Machine-learning estimates, not calculations

{"formula": "BN (boron nitride)", "sg": "No. 216", "case": "Brᵢ diffusion, zinc-blende, +1 charge state", "xc": "ML-estimated DFT (r2SCAN)", "migration barrier [eV]": 2.68}